Surrogate-model predictions

Bi(0001) on LaPO4(001) (monazite structure); ML-predicted r2SCAN+rVV10 (remark: this method failed a lab check: a work of adhesion's change between two substrates); work of separation 0.33 J/m²
Pt3Si(10-1) deposited on hexagonal NbN(10-11); ML-predicted r2SCAN+rVV10; work of separation 4.15 J/m²
LaGaO3(100) deposited on PrScO3(100); ML-predicted r2SCAN+rVV10; work of separation 3 J/m²
Lu(10-10) deposited on BaSe(100); ML-predicted r2SCAN+rVV10 (remark: this method failed a lab check: work of separation); work of separation 0.9 J/m²
VB2(10-12) deposited on Bi2Te2S(0001); ML-predicted r2SCAN+rVV10 (remark: this method failed a lab check: work of separation); work of separation 1.5 J/m²
Al(001)/Ti-terminated 211 MAX-structured Ti2SC(0001) interface; ML-predicted r2SCAN+rVV10 (remark: this method has passed no lab check, and failed one on pairs that react); work of separation 3.91 J/m²
MgAg(100) deposited on ferroelectric orthorhombic HfO2(100); ML-predicted r2SCAN+rVV10 (remark: this method failed a lab check: work of separation); work of separation 1.25 J/m²
Bi4Se3(0001) deposited on Ca4P2O(001); ML-predicted r2SCAN+rVV10 (remark: this method failed a lab check: work of separation); work of separation 0.51 J/m²